These calculated values have been blurred a little, so none is exact.

Approximate HSE06 with spin–orbit coupling puts the ΔE$_c$ (GaAs$_{0.375}$P$_{0.625}$ relative to GaP) for GaP/GaAs0.375P0.625 on GaP(001) at 0.2 eV.
Estimated ΔE$_c$ (SrHBr relative to C) for a P4/nmm strontium hydride bromide (001)/Fd-3m carbon (111) heterostructure (approximate r2SCAN+rVV10 with HSE06 band edges): about -0.80 eV.
Q: What is the approximate HSE06 hybrid DFT E$_{bind}$ (E$_F$ = E$_v$ + E$_g$/2, energy cost of separating the pair) for an In–Pt defect pair (In$_{\mathrm{Si}}$–Pt$_{\mathrm{Si}}$) in diamond cubic Si (Fd-3m)? A: about 0.48 eV.
Evaluating the ΔE$_v$ (MoSe$_2$ relative to BiTeI) for BiTeI on MoSe2 (remark: this method failed a lab check: barrier for holes) with approximate r2SCAN+rVV10 with HSE06 band edges gives about 0.31 eV.
The approximate r2SCAN meta-GGA functional places the energy at the N site in the second atomic layer of GaN relative to the main interface site for Se in place of N at the interface of In0.25Ga0.75N on GaN(0001) (2.85×10¹⁴ per cm²) at about 0.30 eV.
For a system consisting of a C–Hf defect pair (C$_{\mathrm{N}}$–Hf$_{\mathrm{Si}}$) in β-N$_4$Si$_3$ (P6$_3$/m), the approximate HSE06 hybrid DFT (0/+) CTL above the VBM is 1.34 eV.
Going by approximate HSE06 hybrid DFT, the E$_{bind}$ (neutral pair from neutral constituents, energy cost of separating the pair) for a Se–vacancy defect pair (Se$_{\mathrm{S}}$–V$_{\mathrm{S}}$) in 2H-MoS$_2$ (P6$_3$/mmc) should be -0.49 eV.
This section concerns Sn on Si's site next to interstitial Fe in diamond cubic Si (Fd-3m), whose E$_{bind}$ (neutral pair from neutral constituents, energy cost of separating the pair) in approximate HSE06 hybrid DFT is 0.0 eV.
[approximate r2SCAN (Ansatz, on a learned potential's structure, mesh ang: 32)] The average segregation energy per defect for a Σ7(123) grain boundary in Mo with its tight atom taken out, in a 2-fold cell is about -1.88 eV.
